To the reader: each result here is what a machine-learned model estimates the named functional would give, not a calculation or measurement. Some random noise has been added.

For the Ru(0001)/TaN(001) (rock salt structure) junction incorporating Cr at an areal density of 2.1 nm^-2 (remark: not checked against measurements), we find the ML-predicted r2SCAN separation energy per unit area (after relaxation, impurity kept on the side that minimizes the energy) to be about 3.7 J/m2.
Based on ML-predicted r2SCAN, the relaxed work of separation (impurity left on the energetically preferred surface) for Bi(0001) in contact with Nb<sub>2</sub>O<sub>5</sub>(111) (B-type pentoxide type) across an interface containing 2.0e14 H atoms per square centimetre (remark: not checked against measurements) is estimated at about 0.0 J/m2.
We report the ML-predicted r2SCAN relaxed separation work (lower of the values for leaving the impurity on the film or on the substrate) for Ag(111) bonded to TaN-terminated Ta<sub>2</sub>N(-12-11) (ε-Fe2N type) with an amount of F equivalent to 3/4 ML in between (remark: not checked against measurements) as about 0.15 J/m2.
ML-predicted r2SCAN+rVV10 predicts the work of separation after relaxation for MoN(10-11) (δ-MoN type) covered first with S at 8.5 atoms per nm² and then with Rh(111) (remark: this method has passed no lab check, and failed one on pairs that react) to be about 2.23 J/m2.
With the ML-predicted r2SCAN functional, the separation energy per unit area (after relaxation, impurity kept on the side that minimizes the energy) for an interface holding a sheet density of 6.3e14 S atoms per cm² between Ir(111) and Pt-terminated PtCoO<sub>2</sub>(0001) (delafossite type) (remark: not checked against measurements) works out to 1.75 J/m2.
The ML-predicted r2SCAN number for the relaxed separation energy per unit area of Au(111)/NbN(001) (rock salt type) with 1.2e15 atoms/cm² of P between film and substrate (remark: not checked against measurements) is 0.4 J/m2.
Our ML-predicted r2SCAN estimate of the relaxed work of adhesion for ZrO<sub>2</sub>(101) (tetragonal zirconia structure) covered first with 0.20 ML of Zr and then with Mo(110) (remark: not checked against measurements) is 0.6 J/m2.
Property: relaxed work of separation (impurity left on the energetically preferred surface); system: the Zr(0001)/Sc<sub>2</sub>O<sub>3</sub>(110) (bixbyite type) stack with Ti at a coverage of 1.07 ML between the layers (remark: this method failed a lab check: a work of adhesion's change between two substrates); ML-predicted r2SCAN+rVV10 value: 2.50 J/m2.
According to ML-predicted r2SCAN, the relaxed work of separation (cost per unit area of detaching the film, with the impurity on the more favourable face) for an overlayer of TiN(001) on PtSi(111) (MnP type) with Mg at 9.0 atoms per nm² at the buried interface (remark: not checked against measurements) equals 0.7 J/m2.
With the ML-predicted r2SCAN+rVV10 functional, the work of adhesion (energy per area to part the interface into relaxed surfaces, leaving the impurity where the energy is lower) for NiAl(110) deposited over 11.0 atoms of S per square nanometre on TiO2-terminated SrTiO<sub>3</sub>(001) (cubic perovskite type) (remark: this method failed a lab check: a work of adhesion's change between two substrates) works out to 0.5 J/m2.
The entry for a film of Al<sub>3</sub>Sc(111) on Ta<sub>2</sub>C(01-11) (anti-CdI2 type) with 2.9e14 atoms/cm² of O at the interface (remark: not checked against measurements) records the ML-predicted r2SCAN work of adhesion (energy per area to part the interface into relaxed surfaces, leaving the impurity where the energy is lower) as 2.0 J/m2.
This section concerns the Bi(0001)/Ta-terminated Ta<sub>2</sub>AlC(0001) (211 MAX type) junction incorporating Cl at 6.5 atoms per nm² (remark: this method has passed no lab check, and failed one on pairs that react), whose relaxed separation energy per unit area in ML-predicted r2SCAN+rVV10 is 0.5 J/m2.
For YF<sub>3</sub>(001) (β-YF3 type) covered first with C at 9.2 atoms per nm² and then with Os(0001) (remark: this method failed a lab check: a work of adhesion's change between two substrates), the interfacial work of separation (both surfaces relaxed, impurity retained by the one that binds it more strongly) at the ML-predicted r2SCAN+rVV10 level of theory is 0.6 J/m2.
As for an interface holding O at a dose of 5.8e14 cm^-2 between Al(111) and MgB-terminated MgB<sub>2</sub>(10-14) (aluminium diboride type) (remark: not checked against measurements), the relaxed adhesion energy (work per area to split the interface, minimized over which surface keeps the impurity) with ML-predicted r2SCAN comes out at 1.7 J/m2.
The short answer is that the ML-predicted r2SCAN relaxed work of separation (cost per unit area of detaching the film, with the impurity on the more favourable face) for the interface between Ag(111) and HfO<sub>2</sub>(101) (tetragonal zirconia structure) containing 2/3 ML of C (remark: not checked against measurements) is about 0.1 J/m2.
Within the ML-predicted r2SCAN+rVV10 approximation, the relaxed work of separation (impurity left on the energetically preferred surface) for the interface between Ce(001) and Ta<sub>2</sub>C(01-11) (anti-CdI2 type) containing an amount of F equivalent to 0.40 ML (remark: this method has passed no lab check, and failed one on pairs that react) takes the value 3.0 J/m2.
